Task: estimate the ML-r²SCAN+rVV10 with HSE06 band edges result for Ti(11-20)/ML PbI2 (remark: this method failed a lab check).
Answer: electron barrier 1.2 eV

Q: What does ML-r²SCAN+rVV10 give for amorphous Ag51Si49 oxide (remark: a learned potential made the glass)?
A: The formation energy is -2.1 eV/atom.

Q: What does ML-r2SCAN give for tetragonal TiRuPt5 [P4/mmm, #123]?
A: The plasma frequency is 4.5 eV.

Q: What does ML-r²SCAN+rVV10 give for Pt2ZrSe4 [P-3m1]?
A: The bulk modulus is 47 GPa.

Task: estimate the ML-r2SCAN result for triclinic Sr4Ta2WO12 [P-1, #2].
Answer: estimated band gap 3.4 eV

Task: estimate the ML-r2SCAN result for the (0001) surface of WSb [P-6m2].
Answer: adsorption energy of F by r2SCAN -1.2 eV

Task: estimate the ML-r2SCAN result for Ho6NbVO14 [P-1].
Answer: static permittivity 21

Task: estimate the ML-r2SCAN result for monoclinic Pb3NiNb3SbO13 [Cc, #9] (remark: without LO-TO splitting).
Answer: top optical phonon 861 cm⁻¹

Task: estimate the ML-r²SCAN+rVV10 result for Ba2LaYS4 [P2/m].
Answer: estimated band gap 0.0 eV

Q: What does ML-r2SCAN give for amorphous Ti0.72Mo0.14Si0.09W0.05 (remark: a learned potential made the glass)?
A: The density is 6.0 g/cm³.

Q: What does ML-r²SCAN with HSE06 band edges give for a ScB12/InAlP2(110) Schottky junction (remark: this method failed a lab check)?
A: The electron barrier is 0.8 eV.

Q: What does ML-r2SCAN give for a tetragonal CaPd2Zn9(105) slab [I4_1/amd, #141]?
A: The surface energy is 1.2 J/m².

Task: estimate the ML model of a learned potential result for amorphous Si0.7Y0.3O1.85.
Answer: density 3.1 g/cm³

Q: What does ML-r2SCAN give for trigonal CdSbAsO6 [P-31c, #163]?
A: The energy of formation is -1.5 eV per atom.

Q: What does ML-r2SCAN give for MgB12C2 [Imma]?
A: The mean electron mass is 0.6 electron masses.

Task: estimate the ML-r2SCAN result for tetragonal Tb2Ag2In [P4/mbm, #127].
Answer: energy of formation -0.4 eV per atom